Estimates for ideal, clean interfaces

We ran ML-estimated r²SCAN+rVV10 on a cubic ZrB₁₂(100)/cubic antiperovskite K₃OI(100) junction (remark: this method failed a lab check: work of separation) and found that its work of separation is 2.39 J/m². We ran ML-estimated r²SCAN+rVV10 on I4/m Nb21S8(100) on R3m NiS(11-20) and found that its work of separation is 2.63 J/m². When a hexagonal Cr₂AlC(10-10)/cubic ErSb(100) junction is calculated with ML-estimated r²SCAN+rVV10, the work of separation is 1.33 J/m². We ran ML-estimated r²SCAN+rVV10 on a face-centered cubic Pd(110)/monoclinic Nb₂Se₃(10-1) junction and found that its work of separation is 1.76 J/m². We ran ML-estimated r²SCAN+rVV10 on a cubic Mg₂Ge(110)/cubic Si(110) junction and found that its work of separation is 1.88 J/m². When a cubic V₃Si(100)/body-centered cubic W(100) junction is calculated with ML-estimated r²SCAN+rVV10, the work of separation is 6.1 J/m². We ran ML-estimated r²SCAN+rVV10 on a trigonal MgBr₂(0001)/cubic Cs₂PbCl₆(111) junction and found that its work of separation is 0.2 J/m². When P-3m1 Mg3Sb2(10-11) on F-43m CdTe(111)B is calculated with ML-estimated r²SCAN+rVV10, the work of separation is 0.77 J/m². We ran ML-estimated r²SCAN+rVV10 on an orthorhombic Pd₃S(001)/cubic HfRu(100) junction and found that its work of separation is 5.03 J/m². When P63/mmc Ti(0001) on Fm-3m Co2FeSi(100) is calculated with ML-estimated r²SCAN+rVV10, the work of separation is 4.83 J/m². When an orthorhombic Zr₂Se(010)/tetragonal FePt(101) junction is calculated with ML-estimated r²SCAN+rVV10, the work of separation is 3.42 J/m². When a rhombohedral KHoS₂(10-14)/cubic GaAs(110) junction is calculated with ML-estimated r²SCAN+rVV10, the work of separation is 0.54 J/m². We ran ML-estimated r²SCAN+rVV10 on a cubic RbI(100)/tetragonal ZnSnAs₂(100) junction and found that its work of separation is 0.18 J/m². We ran ML-estimated r²SCAN+rVV10 on a hexagonal YSi₂(10-11)/P-AuBr(001) junction (remark: this method failed a lab check: work of separation) and found that its work of separation is 0.32 J/m². When a delafossite PtCoO₂(0001)/hexagonal WC(11-20) junction is calculated with ML-estimated r²SCAN+rVV10, the work of separation is 6.36 J/m². We ran ML-estimated r²SCAN+rVV10 on a tetragonal BaMoO₄(101)/tetragonal SrO₂(001) junction and found that its work of separation is 0.5 J/m².